A fitted model's guesses:

When monoclinic MnOSb6 in C2/m is calculated with ML-r²SCAN, the bulk elastic modulus is 36.6 GPa. When tetragonal Sr8MgAl3Nb4O24 in P4/m is calculated with ML-r²SCAN, the predicted electronic band gap is 0.00 eV. When Ba3CaTl4F20 in Pmn21 is calculated with ML-r2SCAN+rVV10, the m_e* is 0.74 m_0. We ran ML-r²SCAN on TaB2 on Si(110) and found that its interfacial energy σ is 1.09 J m-2. We ran ML-r2SCAN+D3 on non-crystalline germanium-arsenic-antimony-tellurium-selenium (27 at.% Ge, 11 at.% As, 27 at.% Sb, 30 at.% Te and 5 at.% Se) (remark: a learned potential made the glass) and found that its predicted band gap excluding tail states is 1.00 eV. When non-crystalline (Hf0.47Zr0.29Te0.24)O2 is calculated with ML-r²SCAN (remark: a learned potential made the glass), the static dielectric constant is 18.9. When non-crystalline Si21.6Ti15O43.7N19.7 is calculated with ML-r2SCAN with HSE06's shift (remark: a learned potential made the glass; this method failed a lab check), the predicted Tauc-plot optical bandgap is 3.55 eV. We ran ML-HSE on S on N's site in YN in Fm-3m (remark: further charges may be stable) and found that its (-1/0) thermodynamic transition level above the valence band edge is 1.61 eV. We ran ML-r2SCAN with HSE06's shift on non-crystalline molybdenum-arsenic-tellurium (18 at.% Mo, 5 at.% As and 77 at.% Te) (remark: a learned potential made the glass; this method failed a lab check) and found that its predicted Tauc-plot optical bandgap is 0.86 eV. When CrB-type manganese monoboride is calculated with ML-r²SCAN, the Drude plasma frequency is 3.78 eV. When cubic Au(111) on top of cubic Cu(111), coincidence cell 3 is calculated with ML-r2SCAN+rVV10 (remark: this method failed a lab check), the work of separation W_sep is 2.88 J m-2. We ran ML-r²SCAN on an AuTa gate electrode on a-SiO2 (remark: a learned potential made the glass; this method failed a lab check) and found that its gate electrode EWF is 4.32 eV.